Estimates, from a fitted model

For each compound: ML-estimated indentation hardness [HV]; ML-estimated Hill shear modulus [GPa]; ML-estimated highest zone-centre phonon frequency [cm-1]; ML-estimated thermal conductivity [W/(m K)]; ML-estimated formation enthalpy [eV/atom]
P$_5$S$_8$ 59, 10.6, 577, 2.88, -0.27
Nb$_{0.1}$V$_{0.9}$C 3274, 208, 722, 30.7, -0.57
Rb$_6$B$_4$O$_9$ 233, 13.3, 1326, 1.56, -2.40
CeRu3B (cerium ruthenium boride) 769, 65, 526, 13.7, -0.43
CeCo2Si2Ge4 672, 66, 392, 16.1, -0.46
Ti$_{0.9}$Mo$_{0.1}$C 3178, 197, 697, 29.2, -0.91
YCo$_{1.8}$Ir$_{0.2}$Ge$_2$ 622, 70, 303, 25.0, -0.62
MgBa$_2$N$_2$ 376, 21.9, 585, 1.48, -0.70
NaNi$_3$P 536, 51, 401, 17.8, -0.46
Bi$_2$S 80, 18.0, 205, 0.88, -0.19
CsSi$_8$ 705, 50.0, 501, 12.8, -0.07
ScRh$_3$Zr$_{0.6}$N$_{0.4}$ 589, 90, 405, 10.6, -0.96
Pt$_{0.92}$Pd$_{0.08}$Co$_2$ 234, 86, 258, 69, -0.09
ZrFeIn3 403, 47.4, 231, 7.9, -0.26
Ba$_6$Sc$_{12}$N$_{17}$ 1009, 62, 664, 4.62, -1.64
Mn$_{0.03}$Pt$_{0.97}$O$_2$ (P4$_2$/mnm) 1217, 88, 743, 41.0, -0.62